Properties predicted by machine learning for known or invented materials (not simulated directly)

When orthorhombic FeMo3O6 [Iba2, no. 45] is calculated with ML-r²SCAN+U, the modulus of rigidity is 59 GPa.

We ran ML-DFT-r2SCAN on triclinic Ba16O32Si7Ti [P1, no. 1] and found that its modulus of rigidity is 35.1 GPa.

When hexagonal BiGa2La5 [P-62m, no. 189] is calculated with ML-r²SCAN+rVV10, the modulus of rigidity is 21.7 GPa.

When triclinic PdC10N2H10Cl2 [P-1, no. 2] is calculated with ML-r²SCAN+rVV10, the modulus of rigidity is 5.8 GPa.

We ran ML-DFT-r2SCAN on tetragonal Au4Sn4Tl3 [P-4m2, no. 115] and found that its modulus of rigidity is 10.5 GPa.

We ran ML-DFT-r2SCAN on triclinic CaS10Sc8Si [P-1, no. 2] and found that its modulus of rigidity is 55 GPa.

When orthorhombic CoO5Pt2Rh [Imm2, no. 44] is calculated with ML-r²SCAN+U, the modulus of rigidity is 57 GPa.

We ran ML-DFT-r2SCAN on tetragonal Hf2Ru3Zr [P4/mmm, no. 123] and found that its modulus of rigidity is 101 GPa.